Neither calculated nor measured, every value below is a machine-learned model's estimate of what the named method would find. Some random noise has been added.

Checked the ML-r2SCAN interface segregation energy (lowest-energy interface site minus semiconductor bulk site) for one Sb atom in place of a host Ge atom in the interfacial region of amorphous Al0.8Y0.2O1.5/Ge(001) (remark: an idealized interface; a learned potential made the glass) and got about 0.01 eV.
For the relaxed separation energy per unit area for α-MoB-type MoB(112) coated with AgMg(110), with B at an areal density of 2.6 nm^-2 at the boundary (remark: this method has passed no lab check, and failed one on pairs that react), the ML-r2SCAN+rVV10 value is 2.63 J/m2.
ML-HSE06 | Co on the W sublattice paired with vanadium occupying one W site at nearest-neighbour distance in bulk 2H-WSe2 | pair binding energy (neutral charge states, negative if unbound) | 0.2 eV
For reference, the ML-r2SCAN interfacial segregation energy (energy at the preferred interface site, taking the semiconductor interior as zero) for the H_i defect sitting between the Mo3Si film and the Ge(110) surface (remark: an idealized interface) is -1.5 eV.
Evaluating the bulk-to-interface segregation energy for one W atom in an interstitial position in the interfacial region of MoNi3 (relaxed from COD 1522820)/Si(110) (remark: an idealized interface) with ML-r2SCAN gives -2.27 eV.
The ML-r2SCAN data give the interfacial segregation energy for the Y3Ge5/Si(111) interface with P on the Si sublattice (remark: an idealized interface) as -0.8 eV.
With ML-r2SCAN+rVV10, the relaxed separation energy per unit area for Sn(100) on α-MoB-type WB(110) with C impurities at 5.4e14 cm⁻² between them (remark: this method has passed no lab check, and failed one on pairs that react) is 1.3 J/m2.
For the nearest-neighbour configuration of one Mg atom in place of a host Ge atom and an extra Ni atom between lattice sites in Ge, the pair stabilization energy (energy saved by combining two neutral defects into a neutral complex) at the ML-HSE06 level of theory is 1.57 eV.
For the pairing energy (isolated neutral defects minus neutral pair, positive if bound) of the first-neighbour pair formed by one Fe atom in place of a host Ge atom and Br on the Ge sublattice in germanium, ML-HSE06 yields 1.70 eV.
If ML-r2SCAN is used for the Li interstitial at the interface between RhSi and Si(110) (remark: an idealized interface), the resulting best-site segregation energy is about -1.0 eV.
